ML-r2SCAN+rVV10 shifted to the HSE06 gap gives Ba2ScO3I (P2/c) an onset of direct absorption at 10 per μm of 5.64 eV.
ML-r2SCAN shifted to the HSE06 gap predicts that orthorhombic Ca1 Ge1 O1 Se2 (P212121, no. 19) has an onset of direct absorption at 10 per μm of 3.90 eV.
ML-r2SCAN shifted to the HSE06 gap gives monoclinic As2 Ba1 Ge1 O8 (C2/m, no. 12) an onset of direct absorption at 10 per μm of 6.43 eV.
ML-r2SCAN+U shifted to the HSE06 gap predicts that triclinic Mg1 O8 Pb1 S2 (P-1, no. 2) has an onset of direct absorption at 10 per μm of 6.63 eV.
ML-r2SCAN shifted to the HSE06 gap predicts that FrBrF6 (R-3) has an onset of direct absorption at 10 per μm of 5.13 eV.
ML-r2SCAN shifted to the HSE06 gap predicts that monoclinic F6 Mo1 Ru1 (C2, no. 5) has an onset of direct absorption at 10 per μm of 2.62 eV.
ML-r2SCAN+U shifted to the HSE06 gap predicts that triclinic O16 Si8 Zn1 (P1, no. 1) has an onset of direct absorption at 10 per μm of 6.12 eV.
ML-r2SCAN+U shifted to the HSE06 gap gives monoclinic Ca2 H1 O9 V3 (P21/m, no. 11) an onset of direct absorption at 10 per μm of 3.80 eV.
ML-r2SCAN+rVV10 shifted to the HSE06 gap predicts that orthorhombic Br12 Cl5 Pb3 Pu2 (Amm2, no. 38) has an onset of direct absorption at 10 per μm of 1.42 eV.
ML-r2SCAN shifted to the HSE06 gap + spin-orbit coupling predicts that Bi2SeSI2 (Pm) has an onset of direct absorption at 10 per μm of 1.94 eV.
ML-r2SCAN shifted to the HSE06 gap predicts that Ga2MgGeO6 (R-3) has an onset of direct absorption at 10 per μm of 6.06 eV.
ML-r2SCAN shifted to the HSE06 gap gives K3TbF7 (Cm) an onset of direct absorption at 10 per μm of 3.25 eV.
ML-r2SCAN shifted to the HSE06 gap predicts that tetragonal Al1 Ga1 Li2 O4 (I-4, no. 82) has an onset of direct absorption at 10 per μm of 6.62 eV.
ML-r2SCAN shifted to the HSE06 gap predicts that Rb2KInF6 (Fm-3m) has an onset of direct absorption at 10 per μm of 8.78 eV.
ML-r2SCAN shifted to the HSE06 gap gives BaPb9W10O40 (I-4) an onset of direct absorption at 10 per μm of 4.66 eV.
ML-r2SCAN shifted to the HSE06 gap predicts that cubic In26 P27 Tl1 (F-43m, no. 216) has an onset of direct absorption at 10 per μm of 2.57 eV.
ML-r2SCAN+rVV10 shifted to the HSE06 gap gives trigonal As2 F30 Ge3 Hf3 (P3m1, no. 156) an onset of direct absorption at 10 per μm of 7.32 eV.
ML-r2SCAN+rVV10 shifted to the HSE06 gap predicts that CsNaPdSb2 (Cmcm) has an onset of direct absorption at 10 per μm of 1.36 eV.
ML-r2SCAN shifted to the HSE06 gap gives pyrochlore Lu2Sn2O7 an onset of direct absorption at 10 per μm of 5.83 eV.
ML-r2SCAN+U shifted to the HSE06 gap predicts that Ca12Sc7FeO24 (P2) has an onset of direct absorption at 10 per μm of 5.18 eV.
ML-r2SCAN+rVV10 shifted to the HSE06 gap gives monoclinic Co1 H8 N10 O4 Pt6 (C2/c, no. 15) an onset of direct absorption at 10 per μm of 2.74 eV.
ML-r2SCAN+U+rVV10 shifted to the HSE06 gap predicts that trigonal Br2 Ca3 Cl3 I5 Mg2 (P3m1, no. 156) has an onset of direct absorption at 10 per μm of 5.56 eV.
ML-r2SCAN shifted to the HSE06 gap predicts that cubic Hf1 Ni1 O6 Te1 (P213, no. 198) has an onset of direct absorption at 10 per μm of 5.23 eV.
ML-r2SCAN+U shifted to the HSE06 gap predicts that trigonal B2 Ca1 F8 Na1 (P-3m1, no. 164) has an onset of direct absorption at 10 per μm of 6.24 eV.
ML-r2SCAN+rVV10 shifted to the HSE06 gap predicts that CsTl2LaF6 (R3) has an onset of direct absorption at 10 per μm of 5.75 eV.
ML-r2SCAN+rVV10 shifted to the HSE06 gap gives Rb2SrZn2S4 (C2/m) an onset of direct absorption at 10 per μm of 4.51 eV.
ML-r2SCAN+U+rVV10 shifted to the HSE06 gap gives monoclinic Be1 Ca1 Cl5 K1 (C2/c, no. 15) an onset of direct absorption at 10 per μm of 7.62 eV.
ML-r2SCAN shifted to the HSE06 gap gives tetragonal Cl2 Ni2 O4 Sr3 (I4/mmm, no. 139) an onset of direct absorption at 10 per μm of 4.22 eV.
ML-r2SCAN+rVV10 shifted to the HSE06 gap predicts that triclinic Ge22 H16 N2 O14 (P-1, no. 2) has an onset of direct absorption at 10 per μm of 3.42 eV.
ML-r2SCAN+U shifted to the HSE06 gap gives LiTiP2O7 (Pc) an onset of direct absorption at 10 per μm of 6.11 eV.
ML-r2SCAN shifted to the HSE06 gap predicts that monoclinic B1 Ba3 F1 H2 O5 (Pm, no. 6) has an onset of direct absorption at 10 per μm of 6.95 eV.
ML-r2SCAN shifted to the HSE06 gap predicts that Th2Te3F2 (C2/m) has an onset of direct absorption at 10 per μm of 2.12 eV.